ML estimates for possibly hypothetical materials (not first-principles results)

At the ML-r2SCAN+D3 level, amorphous As27Ge13Te32S28 (remark: a learned potential made the glass) shows an estimated gap without tail states of 1.34 eV.

At the ML-HSE level, amorphous S93Sr7 oxynitride with 30% N (remark: a learned potential made the glass) shows an estimated gap with tail states of 4.08 eV.

According to ML-HSE, non-crystalline Ge₁₇S₇₀Te₁₃ (remark: a learned potential made the glass) has an estimated gap without tail states of 2.48 eV.

At the ML-r²SCAN level, amorphous Ta41S35Al24 oxynitride with 29% N (remark: a learned potential made the glass) shows an estimated gap with tail states of 2.45 eV.

According to ML-r²SCAN, amorphous Ca69Sb31 oxynitride with 17% N (remark: a learned potential made the glass) has an estimated gap with tail states of 2.51 eV.

According to ML-r²SCAN, non-crystalline 94.7SiO₂–5.3Ta₂O₅ (mol%) (remark: a learned potential made the glass) has an estimated gap with tail states of 4.66 eV.

According to ML-r2SCAN+D3, non-crystalline As₆₇Te₃₃ (remark: a learned potential made the glass) has an estimated gap without tail states of 1.08 eV.

At the ML-HSE level, non-crystalline 48SiO₂–40MgO–12TiO₂ (mol%) (remark: a learned potential made the glass) shows an estimated gap with tail states of 4.54 eV.